Estimates, from a fitted model

ML-estimated band gap [electron volts]:
K2Mn0.6Co0.4Cl4 [Pnma]: 3.89
CdTb4As4Se [R3m]: 0.97
Zr0.84Cd0.16O2: 4.86
Rb2RuCl6: 1.71
Cu3SbSe3.3Te0.7: 0.36
ZnW0.79Mo0.21O4: 3.38
Be2.82Cd0.18N2 [Ia-3]: 3.55
Mn0.94Cd0.06I2: 4.01
Hg2.8Zn0.2AsSe4Br: 2.08
Ca10Ge16B5.8Sc0.2O51: 5.50
Tm0.98Al0.02O2: 4.89
Ag2SnHgS4: 1.38
CaF1.6Cl0.4: 9.00
Tl2GaSbSe4: 1.42
La0.23Pb0.77MnO3: 1.57
Zr2V6Ge3O25: 2.96
LuMgTlSe2S: 2.06
Al5KO9Sr: 5.90
InSb2O4Br0.03Cl0.97: 2.81
RbV2AgO6: 2.09
Na2Te0.98Se0.02: 2.26
Cs2NaBiBr6: 2.63
Sb0.7As0.3P: 0.56
ZnCrO3: 1.48